# Neural-network predictions for materials that may not exist (not calculations)

TlAg2AlTe4 (I-4) / ML-HSE06+D3 / predicted band-gap energy 0.88 eV
YMgScRhO6 (No. 121) / ML-HSE06 / predicted band-gap energy 1.16 eV
B6As (boron subarsenide) (No. 53) / an ML model of an optimally tuned hybrid / predicted band-gap energy 3.69 eV
BiSbS4 (No. 12) / ML-DD-RSH-CAM with spin-orbit coupling / predicted band-gap energy 1.31 eV
Ti2VO5(OH) (No. 14) / ML-HSE06 / predicted band-gap energy 2.40 eV
Cs2Tl2IrO6 (No. 12) / ML-HSE06 / predicted band-gap energy 0.58 eV
LaAsO4 (lanthanum orthoarsenate) (No. 141) / ML-QSGW / predicted band-gap energy 8.67 eV
Ba4GeBr3 (No. 13) / ML-HSE06 / predicted band-gap energy 0.00 eV
Rb2BaF4 (No. 139) / ML-HSE06 / predicted band-gap energy 7.24 eV
ZrW2Te2S4 (No. 156) / ML-HSE06 / predicted band-gap energy 0.00 eV
C14H14N2O3 (No. 2) / ML-HSE06 / predicted band-gap energy 3.29 eV
Ag2NiCl6 (No. 58) / ML-HSE06 / predicted band-gap energy 0.41 eV
PbSiTeO6 (No. 149) / ML-DD-r²SCANH with spin-orbit coupling / predicted band-gap energy 4.55 eV
KIO3 (P42/mnm) / ML-HSE06 / predicted band-gap energy 4.38 eV
CsSrCaAg3H6F6 (No. 1) / ML-HSE06 / predicted band-gap energy 1.88 eV
Nb4Sb2TeSe (No. 129) / ML-HSE06+D3 / predicted band-gap energy 0.00 eV
FeF5 (No. 109) / ML-HSE06 / predicted band-gap energy 3.36 eV
Mg3Al4CdAg4Te12 (No. 8) / ML-GW (G0W0 from r²SCAN) / predicted band-gap energy 2.22 eV
C9H20N4 (No. 36) / ML-HSE06 / predicted band-gap energy 5.67 eV
AgGaTeS (No. 24) / ML-DD-RSH-CAM with spin-orbit coupling / predicted band-gap energy 1.80 eV
TlInMo2O8 (P-3m1) / ML-HSE06 / predicted band-gap energy 5.29 eV
Ba5PuCdO9 (No. 107) / ML-HSE06 / predicted band-gap energy 2.65 eV
Sr2Cu2Bi3Au (Pmmm) / ML-HSE06 / predicted band-gap energy 0.00 eV
AgInCr4Te8 (No. 216) / ML-HSE06 / predicted band-gap energy 0.10 eV
Sn4PdPt3C4O24 (No. 2) / ML-DD-RSH-CAM / predicted band-gap energy 4.02 eV
Gd4SiBO9 (No. 9) / ML-HSE06 / predicted band-gap energy 2.60 eV
Bi2O2Te (bismuth oxytelluride) (No. 139) / ML-GW (G0W0 from HSE06) / predicted band-gap energy 0.38 eV
YCoF6 (No. 148) / ML-HSE06 / predicted band-gap energy 4.97 eV
C13H8BrI2NO (No. 2) / ML-HSE06 / predicted band-gap energy 3.19 eV
PbZr3O8 (P-4m2) / ML-G0W0 with spin-orbit coupling / predicted band-gap energy 3.54 eV
ZrNiAsP (No. 129) / ML-HSE06 / predicted band-gap energy 0.00 eV
Mn7Cu4O20 (P4/mmm) / ML-HSE06 / predicted band-gap energy 0.00 eV